Estimates for ideal, clean interfaces

B2O3(01−11) (trigonal boria structure)–Ce(001) interface by estimated r2SCAN+rVV10 (remark: this method failed a lab check: a work of adhesion's change between two substrates) -> work of interfacial separation per unit area 0.89 J m-2
V(110) on CaSnO3(001) (orthorhombic perovskite structure) by estimated r2SCAN+rVV10 (remark: this method failed a lab check: a work of adhesion's change between two substrates) -> work of interfacial separation per unit area 4.47 J m-2
cubic FeCo(110)/trigonal MgBr2(0001) stack by estimated r2SCAN+rVV10 (remark: this method failed a lab check: work of separation) -> interface separation energy 0.28 J m-2
hexagonal BeO(10-10)/rhombohedral RbSmSe2(0001) stack by estimated r2SCAN+rVV10 -> interface separation energy 0.24 J m-2
Fm-3m PtIn2(111) on R-3m AgInO2(01-12) by estimated r2SCAN+rVV10 (remark: this method failed a lab check: work of separation) -> interface separation energy 1.02 J m-2
Pm-3m Cu3Au(110) on P-4m2 Si3Ge(110) [diamond structure (100)] by estimated r2SCAN+rVV10 (remark: this method failed a lab check: work of separation) -> interface separation energy 2.69 J m-2
Mo-terminated Mo3Si(001) (A15 structure)–CuAu(101) interface by estimated r2SCAN+rVV10 (remark: this method has passed no lab check, and failed one on pairs that react) -> work of interfacial separation per unit area 3.17 J m-2
Pmmn CuTe(001) on Pm-3m ScPt(111) by estimated r2SCAN+rVV10 -> interface separation energy 1.46 J m-2